Surrogate-model predictions

compound; space group; case; functional; remark; result
Sc2O3; -; interstitial Ta in charge state +2, bixbyite; ML-r2SCAN; -; kinetic barrier to long-range diffusion 2.27 eV
monoclinic HfO2; -; extra, interstitial Cu atom beside Fe replacing a Hf atom; ML-predicted HSE06; shallow levels aren't counted; -1/-3 level below the conduction band minimum 0.31 eV
α-quartz GeO2; P3121; Mg on Ge's site next to interstitial F; ML-HSE06; shallow levels aren't counted; transition level for +1/0 relative to the VBM 1.19 eV
wurtzite BeO; -; Ge in interstitial configuration carrying total charge +4; surrogate r2SCAN; -; rate-limiting migration barrier 2.8 eV
baddeleyite (ZrO2); -; O vacancy with one Zn atom in place of a host Zr atom as its nearest neighbour; ML-HSE06; -; pair binding energy at total charge -2 0.89 eV
4H-SiC; -; nearest-neighbour pair of Na at an interstitial site and the Zr_Si substitutional defect; ML-predicted HSE06; shallow levels aren't counted; +1/0 thermodynamic level below the CBM 0.67 eV
h-BN; P63/mmc; Mn_B-V_N pair; estimated HSE06; -; binding energy for Mn_B(+1) + v_N(+1) → Mn_B–v_N(+2) 1.34 eV
α-quartz SiO2; P3221; As at a site normally held by Si paired with a single B atom replacing Si at nearest-neighbour distance; ML-estimated HSE06; shallow levels aren't counted; ε(0/-2) − E_V 5.4 eV